Estimates, from a fitted model

For each compound: ML-estimated bulk modulus K [gigapascals]; ML-estimated linear thermal expansion coefficient [ppm/K]
Co2Ca3S6, 59 13.6
DyGdO3, 147 9.2
YGe12Os4, 149 9.8
Ge7Ir3 (Im-3m, cubic), 175 10.0
CeBa2Te4, 32.1 13.5
VBr2O, 19.8 25.2
AlCoCr, 155 10.2
AlSiMo, 175 8.8
Er0.3Dy0.7, 41.9 10.5
Mo4YbP12, 156 7.7
InGdGe2, 67 15.8
Ge0.33Sn0.67Te, 33.7 16.3
LiHI2, 10.2 38.6
AlAs0.92Sb0.08, 73 4.2
Lu2Tm2Eu3O10, 140 7.8
Fe0.5Os0.5Sb2, 105 10.1